Learned estimates of DFT results for real and hypothetical materials

Calculations on KCuHf2Se5 (Cmcm) with ML-r2SCAN yield a C66 of 22.4 GPa.